junction between In0.125Al0.875As0.6875P0.3125 and GaAs on a (001) GaAs substrate
functional: ML-HSE06 with spin–orbit coupling
remark: this method failed a lab check
valence band discontinuity ΔE_v (positive if higher in In0.125Al0.875As0.6875P0.3125): -0.6 eV